Surrogate-model predictions

formula, theory, remark, work of separation [J/m²]
P4/mbm Hf3Ge2(110) on P63/mmc Zr(10-10), ML-predicted r2SCAN+rVV10, -, 3.7
Ta(110)/cubic La2O3(110), ML-predicted r2SCAN+rVV10, this method failed a lab check: work of separation, 1.4
V3Sn(100)/Ti2Se(100), ML-predicted r2SCAN+rVV10, -, 3.1
PbCl2(001)/monoclinic BiVO4(010), ML-predicted r2SCAN+rVV10, -, 0.4
BiI3(0001)/Bi2Se3(0001), ML-predicted r2SCAN+rVV10, -, 0.2
Ti3Se4(11-20)/ZrSi2(021), ML-predicted r2SCAN+rVV10, -, 1.2
Nb2GaC(0001)/K3Sb(0001), ML-predicted r2SCAN+rVV10, this method failed a lab check: work of separation, 1.5
Fm-3m ZrN(100) on Cmcm YSi(111), ML-predicted r2SCAN+rVV10, -, 1.4
F-43m GaSb(110) on I-42d CuInS2(101), ML-predicted r2SCAN+rVV10, -, 0.7
Mo2C(010)/Ba3Nb2O8(0001), ML-predicted r2SCAN+rVV10, this method failed a lab check: work of separation, 0.9
spinel-type MgGa2O4(001)/Ag(111) interface, ML-predicted r2SCAN+rVV10, this method failed a lab check: a work of adhesion's change between two substrates, 0.6
Ti2AlC(0001)/CaH2(001), ML-predicted r2SCAN+rVV10, this method failed a lab check: work of separation, 1.8
NbB2(11-20)/FeCo(110), ML-predicted r2SCAN+rVV10, -, 4.3
Rb2TeCl6(111)/Li2S(111), ML-predicted r2SCAN+rVV10, -, 0.3
CoSi2(111)/AuZn(100), ML-predicted r2SCAN+rVV10, -, 2.5
MoSe2(0001)/AlAs(110), ML-predicted r2SCAN+rVV10, -, 0.3
Fm-3m Xe(100) on I41/amd TbVO4(110), ML-predicted r2SCAN+rVV10, -, 0.2
ScPd3(100)/LiI(100), ML-predicted r2SCAN+rVV10, this method failed a lab check: work of separation, 0.8
Pm-3m LuMg(110) on Pm-3m TmTl(111), ML-predicted r2SCAN+rVV10, -, 2
Li2Te(111)/InP(110), ML-predicted r2SCAN+rVV10, -, 0.5
InP(100)/SnO(001), ML-predicted r2SCAN+rVV10, -, 0.5
Ti2GaN(0001)/Ca2AsI(0001), ML-predicted r2SCAN+rVV10, this method failed a lab check: work of separation, 0.9
hexagonal MoTe2(0001)/YNiSb(110), ML-predicted r2SCAN+rVV10, -, 0.8
TcP3(100)/monoclinic BiVO4(11-1), ML-predicted r2SCAN+rVV10, -, 0.6